WCr3Ta2F18 (P-1); ML-r2SCAN+U; predicted V(dE_g/dV): 0.47 eV
KFeN4H8 (P2_1/c); ML-r2SCAN+rVV10; predicted V(dE_g/dV): -0.06 eV
SnAg2K2Te4 (P2/c); ML-r2SCAN+rVV10; predicted V(dE_g/dV): 1.54 eV
C18H6In3O12 (R-3); ML-r2SCAN+rVV10; predicted V(dE_g/dV): 1.18 eV
HgZnCl4 (I222); ML-r2SCAN+rVV10; predicted V(dE_g/dV): 1.79 eV
Al2BaSrSi2N6 (P1); ML-r²SCAN; predicted V(dE_g/dV): -0.48 eV
CuAgSr2F8 (P-1); ML-r²SCAN; predicted V(dE_g/dV): 0.04 eV
Fe3I2F11 (P-1); ML-r2SCAN+U; predicted V(dE_g/dV): 0.00 eV
AgLaPH (P4/nmm); ML-r²SCAN; predicted V(dE_g/dV): 1.99 eV
PdAs2S8 (P-1); ML-r2SCAN+rVV10; predicted V(dE_g/dV): 1.86 eV
AuRbSe (P2_1/m); ML-r2SCAN+rVV10; predicted V(dE_g/dV): 0.83 eV
ZrGa2O5 (P2_1); ML-r²SCAN; predicted V(dE_g/dV): -6.99 eV
CsYF4 (Fd-3m); ML-r²SCAN; predicted V(dE_g/dV): -3.73 eV
SnCu2SrSe4 (Ama2); ML-r2SCAN+rVV10; predicted V(dE_g/dV): -1.95 eV
BiScAg2O4 (P-3m1); ML-r²SCAN; predicted V(dE_g/dV): 0.20 eV
CoCrMnO4 (P2_1/m); ML-r²SCAN; predicted V(dE_g/dV): 0.85 eV
CaTiB2O6 (R-3); ML-r²SCAN; predicted V(dE_g/dV): -2.63 eV
Sr4SbNO (Cmcm); ML-r2SCAN+rVV10; predicted V(dE_g/dV): 2.08 eV
BaRh2(P2O7)2 (P-1); ML-r²SCAN; predicted V(dE_g/dV): -2.77 eV
AlLaS3 (Pnma); ML-r²SCAN; predicted V(dE_g/dV): 1.07 eV
Tc2HfSb3I3 (P2_1/c); ML-r2SCAN+rVV10; predicted V(dE_g/dV): 0.76 eV
BaGd2CuO5 (Pnma); ML-r²SCAN; predicted V(dE_g/dV): -0.12 eV
Ga9In3LuTmTe15 (P-1); ML-r2SCAN+rVV10 (remark: 4f levels left out); predicted V(dE_g/dV): 2.48 eV
La2O4 (C2/m); ML-r²SCAN; predicted V(dE_g/dV): -1.68 eV
MoCa3O6 (P3_2); ML-r²SCAN; predicted V(dE_g/dV): -0.98 eV
Rh3PdNa3O8 (R-3m); ML-r²SCAN; predicted V(dE_g/dV): -0.59 eV
Zn6SrO11 (P6_3/mmc); ML-r2SCAN+U; predicted V(dE_g/dV): -0.77 eV
BiLuNdLaS6 (P-1); ML-r2SCAN+rVV10 (remark: 4f levels left out); predicted V(dE_g/dV): 2.42 eV
S10Li10F4N3NbO (Cc); ML-r2SCAN+rVV10; predicted V(dE_g/dV): 0.77 eV
V4Mn2Ba3O14F2 (C2/m); ML-r2SCAN+U; predicted V(dE_g/dV): 3.79 eV
AgC2N3 (Pnma); ML-r²SCAN; predicted V(dE_g/dV): 2.22 eV
CsSH (P21/m); ML-r2SCAN+rVV10; predicted V(dE_g/dV): -1.24 eV